Calculated results with some random noise added

Crystal, Symmetry, Case, Functional, Remark, Result
4H-carborundum, -, C-Sc pair (C_{Si}–Sc_{Si}), approximate HSE06, -, binding energy (positive if they attract) (between neutral defects) 0.91 eV
beta-trisilicon tetranitride, -, Hf-O pair (Hf_{Si}–O_{N}), approximate HSE06, -, binding energy (positive if they attract) (Fermi level at mid-gap) 0.67 eV
monoclinic hafnium(IV) oxide, -, La-Zr pair (La_{Hf}–Zr_{Hf}), approximate HSE06, the host may rearrange around La_Hf(+2), binding energy (positive if they attract) (La_Hf(+2) + Zr_Hf(0) → La_Hf–Zr_Hf(+2)) 0.49 eV
alpha-quartz silicon(IV) oxide, P3221, F-F pair (F_{i}–F_{i}), approximate HSE06, F_i can rearrange into a lower defect, binding energy (positive if they attract) (Fermi level at the conduction band's bottom) -0.68 eV
wurtzite ZnO, P63mc, Ga on Zn's site next to Mg on Zn's site, approximate HSE06, -, binding energy (positive if they attract) (between neutral defects) 0.14 eV
zinc blende Si0.5Ge0.5, -, "As-B pair (As_{Si}–B_{Si}), alloy with ordered site occupancy", approximate HSE06, As_Si–B_Si(0) can rearrange into a lower defect; B_Si(-1) can rearrange into a lower defect, binding energy (positive if they attract) (As_Si(+1) + B_Si(-1) → As_Si–B_Si(0)) 0.37 eV
tetragonal hafnium(IV) silicate, I41/amd, Ti-Y pair (Ti_{Hf}–Y_{Hf}), approximate HSE06, -, binding energy (positive if they attract) (Ti_Hf(0) + Y_Hf(-1) → Ti_Hf–Y_Hf(-1)) 0.07 eV
wurtzite GaN, P63mc, Be on Ga's site next to S on N's site, approximate HSE06, -, binding energy (positive if they attract) (Be_Ga(-1) + S_N(+1) → Be_Ga–S_N(0)) 1.05 eV
beta-gallium sesquioxide, C2/m, Fe-H pair (Fe_{Ga}–H_{i}), approximate HSE06, -, binding energy (positive if they attract) (Fermi level at the conduction band's bottom) 0.51 eV
monoclinic ordered Hf0.5Zr0.5O2, Pc, "C-Mg pair (C_{O}–Mg_{Hf}), alloy with ordered site occupancy", approximate HSE06, -, binding energy (positive if they attract) (C_O(-2) + Mg_Hf(-2) → C_O–Mg_Hf(-4)) -0.89 eV
InGaZnO4, P2/m, "vacancy of Ga next to interstitial H, an ordered alloy", approximate HSE06, v_Ga can rearrange into a lower defect, binding energy (positive if they attract) (v_Ga(-3) + H_i(+1) → v_Ga–H_i(-2)) 2.74 eV
theta-aluminum(III) oxide, -, Hf-H pair (Hf_{Al}–H_{i}), approximate HSE06, -, binding energy (positive if they attract) (Hf_Al(0) + H_i(-1) → Hf_Al–H_i(-1)) 0.75 eV
monoclinic zirconium(IV) oxide, P21/c, Si-F pair (Si_{Zr}–F_{i}), approximate HSE06, the host may rearrange around Si_Zr–F_i(0); Si_Zr–F_i can rearrange into a lower defect; the host may rearrange around F_i(0); F_i can rearrange into a lower defect, binding energy (positive if they attract) (between neutral defects) 0.7 eV
tetragonal strontium titanium trioxide, -, Al-Nb pair (Al_{Ti}–Nb_{Ti}), approximate HSE06, "sensitive to the host's soft mode; the perfect host can distort, which the reference lacks", binding energy (positive if they attract) (Fermi level at the conduction band's bottom) 0.46 eV
diamond-cubic Ge, Fd-3m, As on Ge's site next to Ga on Ge's site, approximate HSE06, -, binding energy (positive if they attract) (As_Ge(+1) + Ga_Ge(-1) → As_Ge–Ga_Ge(0)) 0.58 eV
zinc-blende GaAs, F-43m, B on Ga's site next to S on As's site, approximate HSE06, -, binding energy (positive if they attract) (B_Ga(0) + S_As(+1) → B_Ga–S_As(+1)) -0.27 eV
wurtzite AlN, P63mc, O on N's site next to Si on Al's site, approximate HSE06, -, binding energy (positive if they attract) (O_N(-1) + Si_Al(+1) + e⁻ → O_N–Si_Al(-1)) 1.59 eV
cubic carbon, Fd-3m, Ge-H pair (Ge_{C}–H_{i}), approximate HSE06, Ge_C–H_i(0) is lower with its parts further apart, binding energy (positive if they attract) (Ge_C(0) + H_i(0) → Ge_C–H_i(0)) -0.47 eV
cubic Y2O3, Ia-3, N on O's site next to a vacancy of O, approximate HSE06, -, binding energy (positive if they attract) (N_O(+2) + v_O(+2) → N_O–v_O(+4)) -0.49 eV
quartz-type germanium(IV) oxide, -, Si-Y pair (Si_{Ge}–Y_{Ge}), approximate HSE06, Si_Ge–Y_Ge can rearrange into a lower defect; Y_Ge can rearrange into a lower defect, binding energy (positive if they attract) (Si_Ge(0) + Y_Ge(0) → Si_Ge–Y_Ge(0)) -0.17 eV
alpha-tin(II) oxide, -, N-H pair (N_{O}–H_{i}), approximate HSE06, -, binding energy (positive if they attract) (N_O(-1) + H_i(+1) → N_O–H_i(0)) 1.4 eV
2H-tungsten(IV) selenide, -, P-vacancy pair (P_{Se}–V_{Se}), approximate HSE06, P_Se–v_Se(-2) has its parts in two layers, binding energy (positive if they attract) (Fermi level at the conduction band's bottom) 0.01 eV
diamond cubic elemental silicon, -, Au-B pair (Au_{Si}–B_{Si}), approximate HSE06, -, binding energy (positive if they attract) (Au_Si(-1) + B_Si(-1) → Au_Si–B_Si(-2)) -0.84 eV